These notes report only estimates from a machine-learned model of what the named methods would give, not calculations or measurements. Some random noise has been added.

When the Ir(001)-on-Y2O3(110) (bixbyite structure) interface carrying S impurities at 2.5e14 cm⁻² (remark: this method failed a lab check: a work of adhesion's change between two substrates) is treated with surrogate r2SCAN+rVV10, the relaxed adhesion energy (work per area to split the interface, minimized over which surface keeps the impurity) is 1.3 J/m².
Question: For the NiAl(110)/B-ended aluminium diboride-type ZrB2(0001) interface after the addition of 6.9e14 S atoms per square centimetre (remark: this method has passed no lab check, and failed one on pairs that react), what is the relaxed adhesion energy (work per area to split the interface, minimized over which surface keeps the impurity) in surrogate r2SCAN+rVV10? Answer: about 0.86 J/m2.
Q: What is the surrogate r2SCAN segregation energy per dopant atom for the C interstitial placed at the PtGe2-on-Si(110) interface (remark: an idealized interface)? A: -1.8 eV.
What does surrogate HSE06 give for the interstitial trapping energy (energy before capture minus energy after, neutral charge states throughout) of one Cr atom in an interstitial position trapped by a vacancy whose nearest neighbours include four B in silicon? 2.3 eV.
Question: For a vacant site bordered by one Se and one C in substitutional positions in germanium, what is the total complex binding energy (summed formation energies of the neutral constituents minus that of the neutral cluster) in surrogate HSE06? Answer: 2.70 eV.
At the surrogate r2SCAN level, the relaxed separation energy per unit area for Ni(001)/rutile-type RuO2(110) with 2/3 ML of Cl between film and substrate (remark: not checked against measurements) is 0.26 J/m2.
For reference, the surrogate HSE06 total binding energy (energy released on assembling the neutral cluster from isolated neutral defects) for a vacancy with three Zn and one Bi on neighbouring lattice sites in germanium is 5.3 eV.
Applied to an interstitial Cl atom and one Ag atom in an interstitial position side by side in silicon, surrogate HSE06 gives the neutral-pair binding energy as 1.1 eV.
The pair binding strength (energy by which the neutral pair lies below its separate neutral constituents) for one Nb atom in place of a host Ga atom immediately neighbouring a vacancy left by a missing Sb atom in GaSb (F-43m), according to surrogate HSE06, is about 1.68 eV.
The surrogate HSE06 number for the pair dissociation energy (energy needed to split the neutral pair into isolated neutral defects) of SiGe, ordered as zinc blende (the real alloy is random) with La on the Ge sublattice sitting right next to one W atom in place of a host Ge atom is 0.91 eV.
With exchange and correlation described by surrogate r2SCAN, the segregation energy for a single Sc interstitial at the interface of Si(110) with an overlayer of Ta (remark: an idealized interface) is about -2.52 eV.
Within surrogate HSE06, the interstitial binding energy (relative to the existing neutral cluster and a distant neutral interstitial, positive if bound) for Ru at an interstitial site bound to the dopant-decorated vacancy BV in germanium comes to 4.4 eV.
In the surrogate HSE06 description of the defect formed when a vacancy on the As sublattice captures one Zr atom in an interstitial position in zinc-blende AlAs, the binding energy (neutral pair relative to its separate neutral parts, positive if bound) is about 2.3 eV.
